Estimated by a model fitted to DFT

- bixbyite In2O3 (space group Ia-3), Al on In's site next to P on O's site: estimated HSE06 binding energy for Al_In^{0} + P_O^{5+} → (Al_In–P_O)^{5+} (positive if bound) 1.2 eV
- BN (space group No. 216), complex of an indium-for-boron substitution and an oxygen-for-nitrogen substitution: estimated HSE06 binding energy for In_B^{0} + O_N^{+} → (In_B–O_N)^{+} (positive if bound) 0.83 eV
- monoclinic HfO2, complex of interstitial fluorine and interstitial nitrogen: ML-HSE06 binding energy for F_i^{-} + N_i^{+} → (F_i–N_i)^{0} (positive if bound) 1.02 eV
- 4H-SiC, complex of a fluorine-for-carbon substitution and interstitial cobalt: surrogate HSE06 binding energy for F_C^{+} + Co_i^{0} → (F_C–Co_i)^{+} (positive if bound) 1.55 eV
- c-Si, complex of a vacancy and interstitial nickel: estimated HSE06 binding energy for Fermi level in the middle of the gap (positive if bound) 1.34 eV
- alpha-GaN, complex of a scandium-for-gallium substitution and interstitial copper: ML-estimated HSE06 binding energy for Sc_Ga^{0} + Cu_i^{+} → (Sc_Ga–Cu_i)^{+} (positive if bound) 0.32 eV
- beta-Ga2O3 (space group No. 12), complex of a sulfur-for-oxygen substitution and the oxygen self-interstitial: ML-HSE06 binding energy for S_O^{0} + O_i^{2-} → (S_O–O_i)^{2-} (positive if bound) 0.48 eV
- wurtzite AlN (space group P63mc), As on N's site next to Hf on Al's site: ML-estimated HSE06 binding energy for Fermi level in the middle of the gap (positive if bound) 0.06 eV
- α-Al2O3 (space group R-3c), Ni on Al's site next to interstitial vanadium (V, which isn't a vacancy): ML-estimated HSE06 binding energy for Ni_Al^{2-} + vanadium_i^{0} → (Ni_Al–vanadium_i)^{2-} (positive if bound) 1.93 eV
- 2H-MoS2 (space group P63/mmc), I on S's site next to a vacancy of Mo: ML-estimated HSE06 binding energy for I_S^{+} + V_Mo^{3-} → (I_S–V_Mo)^{2-} (positive if bound) 2.2 eV
- monoclinic ZrO2 (space group P21/c), Re on Zr's site next to interstitial O: surrogate HSE06 binding energy for neutral defects (positive if bound) 2.67 eV
- hexagonal La2O3 (space group No. 164), complex of interstitial potassium and interstitial nitrogen: estimated HSE06 binding energy for K_i^{+} + N_i^{3+} → (K_i–N_i)^{4+} (positive if bound) -0.06 eV